Estimates for ideal, clean interfaces

With ML-estimated r²SCAN+rVV10, we obtain for V2AlC(0001) (P63/mmc) on a ScRh3(100) (Pm-3m) substrate an interfacial work of separation of 5.89 J m-2.
With ML-estimated r²SCAN+rVV10, we obtain for In(101) on PbF2(111) (fluorite structure) (remark: this method failed a lab check: a work of adhesion's change between two substrates) an interfacial work of separation of 0.46 J m-2.
With ML-estimated r²SCAN+rVV10, we obtain for LaFeO3(100) (Pnma) on a MgSe(100) (Fm-3m) substrate an interfacial work of separation of 1.06 J m-2.
Calculations on FeAs2(101) (Pnnm) on a PbTiO3(210) (P4mm) substrate with ML-estimated r²SCAN+rVV10 yield an interfacial work of separation of 1.15 J m-2.
Calculations on TaO2(100) (P42/mnm) on a Cs2PbCl6(111) (Fm-3m) substrate with ML-estimated r²SCAN+rVV10 (remark: this method failed a lab check: work of separation) yield an interfacial work of separation of 0.28 J m-2.
Calculations on Ir2Si(100) (Pnma) on a ThNi2(10-10) (P6/mmm) substrate with ML-estimated r²SCAN+rVV10 yield an interfacial work of separation of 5.37 J m-2.
Calculations on I4/mcm Ta2Ni(211) on P63/mmc Ti2GaN(0001) with ML-estimated r²SCAN+rVV10 yield an interfacial work of separation of 5 J m-2.
Calculations on V3Ge(100) (Pm-3n) on a CaS(100) (Fm-3m) substrate with ML-estimated r²SCAN+rVV10 (remark: this method failed a lab check: work of separation) yield an interfacial work of separation of 1.19 J m-2.